Machine-learning estimates, not calculations

A tellurium atom occupying an oxygen site next to an extra, interstitial oxygen atom in monoclinic HfO2 was studied in surrogate HSE06 (remark: shallow levels aren't counted), where its +6/+4 level, VBM-referenced equals 0.77 eV. A complex of an indium atom occupying an aluminum site and an extra, interstitial carbon atom in wurtzite AlN (P63mc) was studied in ML-estimated HSE06 (remark: shallow levels aren't counted), where its +1/0 thermodynamic level (from VBM) equals 2.39 eV. Within estimated HSE06, Ti on Zr's site next to interstitial Cu in monoclinic ZrO2 (P21/c) (remark: shallow levels aren't counted) is found to have a position of the +3/+2 level above the VBM of 0.64 eV. Within surrogate HSE06, a Cd_In substitution next to P on the Ga site in InGaZnO4 (P2/m) (an ordered alloy) (remark: shallow levels aren't counted) is found to have a +2/+1 charge-state transition energy above the VBM of 0.07 eV. Within ML-HSE06, As on O's site next to a vacancy of O in theta-Al2O3 (remark: shallow levels aren't counted) is found to have a +2/+1 charge-state transition energy above the VBM of 1.81 eV.